Calculated results with some random noise added

formula  space group  case  method  remark  result
fcc Rh  -  Ti on Rh moving with a neighbouring V_Rh  approximate r2SCAN  -  energy barrier for diffusion (excluding formation) (in all three dimensions) 1.8 eV
AlN  P63mc  +1 state of the P_N-V_N pair, wurtzite  approximate HSE06  -  migration energy (within the (0 0 1) plane) 4.83 eV
bixbyite In2O3  -  interstitial Ge atoms carrying total charge +4  approximate r2SCAN  r2SCAN's barrier changed by -0.67 eV from the smaller supercell to the larger, so it may not be converged in the cell's size  hopping barrier for long-range diffusion (in all three dimensions) 1.04 eV
CdTe  F-43m  diffusing Li interstitials in charge state +1, zinc-blende  approximate r2SCAN  -  migration enthalpy (in all three dimensions) 0.06 eV